ML-r2SCAN gives amorphous magnesium lanthanum oxide (Mg₀.₈₁La₀.₁₉O₁.₀₉₅) (remark: a learned potential made the glass) a dielectric constant κ (static) of 14.1.